Machine-learning estimates, not calculations

{"compound": "orthorhombic ZrGe₂(021) covered by tetragonal Pt₃Ge(211)", "method": "estimated r²SCAN+rVV10", "ideal work of separation [J/m²]": 2.81}
{"compound": "Im-3m Nb(110) on I4/mcm Ni2B(101)", "method": "estimated r²SCAN+rVV10", "ideal work of separation [J/m²]": 4.6}
{"compound": "cubic AuZn(111) covered by cubic TbHg(100)", "method": "estimated r²SCAN+rVV10", "ideal work of separation [J/m²]": 2.87}
{"compound": "cubic TiNiSn(110) covered by orthorhombic Sr₃GeO(100)", "method": "estimated r²SCAN+rVV10", "ideal work of separation [J/m²]": 1.48}
{"compound": "cubic MgSe₂(110) covered by orthorhombic Nb₃B₄(001)", "method": "estimated r²SCAN+rVV10", "remark": "this method failed a lab check: work of separation", "ideal work of separation [J/m²]": 3}
{"compound": "tetragonal Nb₄N₅(001) covered by cubic LaSe(100)", "method": "estimated r²SCAN+rVV10", "ideal work of separation [J/m²]": 1.61}
{"compound": "hexagonal AlN(10-10) covered by cubic YAg(100)", "method": "estimated r²SCAN+rVV10", "remark": "this method failed a lab check: work of separation", "ideal work of separation [J/m²]": 2.24}
{"compound": "P63/mmc Ti(0001) on Pa-3 PtP2(100)", "method": "estimated r²SCAN+rVV10", "remark": "this method failed a lab check: work of separation", "ideal work of separation [J/m²]": 4.48}
{"compound": "trigonal SrMg₂Bi₂(0001) covered by cubic CuI(111)A", "method": "estimated r²SCAN+rVV10", "ideal work of separation [J/m²]": 0.57}
{"compound": "Pm-3m Ni3Si(100) on P-3m1 PtTe2(0001)", "method": "estimated r²SCAN+rVV10", "ideal work of separation [J/m²]": 2.36}
{"compound": "tetragonal ZnGeP₂(110) covered by orthorhombic CaTiO₃(100)", "method": "estimated r²SCAN+rVV10", "ideal work of separation [J/m²]": 1.21}
{"compound": "monoclinic LaTaO₄(100) covered by cubic Pd(110)", "method": "estimated r²SCAN+rVV10", "remark": "this method failed a lab check: work of separation", "ideal work of separation [J/m²]": 1.51}
{"compound": "cubic PdGa(110) covered by cubic V₃Si(110)", "method": "estimated r²SCAN+rVV10", "ideal work of separation [J/m²]": 4.72}
{"compound": "R-3m LiPb(11-20) on R-3m CdCN2(11-20)", "method": "estimated r²SCAN+rVV10", "remark": "this method failed a lab check: work of separation", "ideal work of separation [J/m²]": 1}
{"compound": "V(110) in contact with Ti-terminated Ti₅Si₃(0001)", "method": "estimated r²SCAN+rVV10", "remark": "this method has passed no lab check, and failed one on pairs that react", "ideal work of separation [J/m²]": 3.89}
{"compound": "orthorhombic GeAsSe(001) covered by cubic PrN(100)", "method": "estimated r²SCAN+rVV10", "ideal work of separation [J/m²]": 0.5}